Estimated by a model fitted to DFT

Task: estimate the ML-predicted r²SCAN+rVV10 result for AlGaN₂(110) [wurtzite (10-10)] with a Ti₃AlC₂(0001) overlayer (remark: this method failed a lab check: work of separation).
Answer: ideal work of separation 3.85 J m-2

Q: What does ML-predicted r²SCAN+rVV10 give for Hf₃AlN(001) with a Nb₅Si₃(110) overlayer?
A: The ideal work of separation is 3.53 J m-2.

Task: estimate the ML-predicted r²SCAN+rVV10 result for Li(110) with a Ca(100) overlayer.
Answer: ideal work of separation 0.91 J m-2

Q: What does ML-predicted r²SCAN+rVV10 give for TaSb₂(101̄) with a Rh(111) overlayer?
A: The ideal work of separation is 2.7 J m-2.

Q: What does ML-predicted r²SCAN+rVV10 give for ZnSnF₆(011̄2) with a TaN(101̄1) [P6̄2m] overlayer (remark: this method failed a lab check: work of separation)?
A: The ideal work of separation is 1.45 J m-2.

Task: estimate the ML-predicted r²SCAN+rVV10 result for Ni₃N(0001) with a CoGa₃(111) overlayer.
Answer: ideal work of separation 3.41 J m-2

Q: What does ML-predicted r²SCAN+rVV10 give for NbAs₂(201̄) with a LaH₂(111) overlayer?
A: The ideal work of separation is 2.24 J m-2.

Task: estimate the ML-predicted r²SCAN+rVV10 result for RbLaO₂(0001) with an Au(111) overlayer (remark: this method failed a lab check: work of separation).
Answer: ideal work of separation 0.52 J m-2